Estimated by a model fitted to DFT

film of B2 TiRe(100) on cubic LaCd(110) | ML-predicted r²SCAN+rVV10 | separation work 3.3 J/m2
film of C15 HfMo2(111) on tetragonal AgAlSe2(101) | ML-predicted r²SCAN+rVV10 (remark: this method failed a lab check: work of separation) | separation work 2.43 J/m2
film of α-V2C(010) on fcc Ni(111) | ML-predicted r²SCAN+rVV10 | separation work 4.6 J/m2
film of tetragonal TiH2(101) on tetragonal ZnGeAs2(110) | ML-predicted r²SCAN+rVV10 (remark: this method failed a lab check: work of separation) | separation work 1.22 J/m2
Fm-3m CdO(100) on C2/c BiVO4(010) | ML-predicted r²SCAN+rVV10 | separation work 0.75 J/m2
film of trigonal Ag2BaS2(0001) on orthorhombic Au2O3(110) | ML-predicted r²SCAN+rVV10 | separation work 1.31 J/m2
film of rhombohedral Ni3S2(21-31) on tetragonal TaMoN(001) | ML-predicted r²SCAN+rVV10 | separation work 1.39 J/m2
film of rhombohedral MgB9N(0001) on antifluorite Be2C(111) | ML-predicted r²SCAN+rVV10 | separation work 0.78 J/m2
film of trigonal MgO2H2(0001) on rhombohedral MgPSe3(0001) | ML-predicted r²SCAN+rVV10 | separation work 0.21 J/m2
Hf(0001) on top of Ta2B(101) | ML-predicted r²SCAN+rVV10 (remark: this method has passed no lab check, and failed one on pairs that react) | ideal work of separation (W_sep) 4.55 J/m2
film of hexagonal PtSb(10-11) on hexagonal SrPd5(11-21) | ML-predicted r²SCAN+rVV10 | separation work 2.59 J/m2
film of tetragonal MnGa(001) on orthorhombic YSi(001) | ML-predicted r²SCAN+rVV10 | separation work 2.57 J/m2
film of antifluorite Rh2P(110) on antiperovskite Ti3InN(100) | ML-predicted r²SCAN+rVV10 | separation work 3.39 J/m2
film of M'-GdTaO4(001) on α-B6O(01-12) | ML-predicted r²SCAN+rVV10 | separation work 2.82 J/m2
Im-3m Fe(111) on Fm-3m Tl2PtCl6(111) | ML-predicted r²SCAN+rVV10 (remark: this method failed a lab check: work of separation) | separation work 1.68 J/m2
film of tetragonal NbAs(001) on hexagonal MoC(10-10) | ML-predicted r²SCAN+rVV10 | separation work 5.17 J/m2
film of NiAs-type RhTe(10-11) on rhombohedral Sb(0001) | ML-predicted r²SCAN+rVV10 | separation work 1.23 J/m2
film of bcc Li(110) on orthorhombic SrSnO3(001) | ML-predicted r²SCAN+rVV10 (remark: this method failed a lab check: work of separation) | separation work 2.8 J/m2
I4/m Ti5Te4(110) on I-42d CaGeN2(100) | ML-predicted r²SCAN+rVV10 (remark: this method failed a lab check: work of separation) | separation work 2.02 J/m2
Fd-3m Si(100) on I-4 ZnAl2Se4(001) | ML-predicted r²SCAN+rVV10 | separation work 0.94 J/m2
film of tetragonal NbAs(101) on rhombohedral RbDyO2(0001) | ML-predicted r²SCAN+rVV10 (remark: this method failed a lab check: work of separation) | separation work 0.48 J/m2
film of half-Heusler YNiSb(110) on tetragonal Ga2AsP(112) [zincblende (110)] | ML-predicted r²SCAN+rVV10 | separation work 1.46 J/m2
Sb(0001) on top of InTaO4(010) | ML-predicted r²SCAN+rVV10 (remark: this method failed a lab check: a work of adhesion's change between two substrates) | ideal work of separation (W_sep) 0.47 J/m2
Cu(111) on top of NaF(001) | ML-predicted r²SCAN+rVV10 (remark: this method failed a lab check: a work of adhesion's change between two substrates) | ideal work of separation (W_sep) 0.38 J/m2